Estimated by a model fitted to DFT

ML-estimated r2SCAN+rVV10 predicts that a tetragonal Sn(100)/orthorhombic Sr3Sn2O7(100) stack (remark: this method failed a lab check: work of separation) has a work of interfacial separation of 0.67 J/m2.
ML-estimated r2SCAN+rVV10 gives Pm-3m NdCd(110) on Fdd2 Sr3P4(110) (remark: this method failed a lab check: work of separation) a work of interfacial separation of 1.38 J/m2.